{"formula": "amorphous Co61Nb24Si11Al4", "xc": "ML-r2SCAN", "remark": "a learned potential made the glass", "formation energy E_f [eV per atom]": -0.10}
{"formula": "amorphous hafnium tungsten aluminum niobium oxide (W/(Hf+W+Al+Nb) = 0.25, Al/(Hf+W+Al+Nb) = 0.22, Nb/(Hf+W+Al+Nb) = 0.15)", "xc": "ML-r2SCAN+rVV10", "remark": "a learned potential made the glass", "formation energy E_f [eV per atom]": -3.01}
{"formula": "Co–Ni–P glass (45 at.% Co, 31 at.% Ni and 24 at.% P)", "xc": "ML-r2SCAN", "remark": "a learned potential made the glass", "formation energy E_f [eV per atom]": -0.20}
{"formula": "amorphous titanium magnesium lanthanum oxide (Mg/(Ti+Mg+La) = 0.2, La/(Ti+Mg+La) = 0.16)", "xc": "ML-r2SCAN+rVV10", "remark": "a learned potential made the glass", "formation energy E_f [eV per atom]": -3.37}